Estimated by a model fitted to DFT

4H-SiC in P63mc, Cl_C-Sc_Si complex / estimated HSE06 / fixed-charge binding energy (q = -2): 0.78 eV